crystal  space group  system  functional  remark  result
SnSr3Se4  #217  substitutional F on the Se site (F_Se)  an ML model of the study of a defect (r²SCAN, against HSE06's band edges, with one trapped carrier's self-interaction removed)  further charges may be stable  E_f(defect) at E_F = (E_V + E_C)/2 for the most favorable chemical potentials 1.38 eV
Sr3GaBi2O3  Pm-3m  -  ML-PBEsol  -  bulk elastic modulus 60 GPa
Ba3CdSi2O8  P-3  (10-10) surface  ML-r2SCAN  -  E_surf 0.84 J/m²
MoCu2O4  #70  substitutional Nb on the Mo site (Nb_Mo)  ML-DD-RSH-CAM  further charges may be stable  (0/1-) acceptor level above the valence band 1.79 eV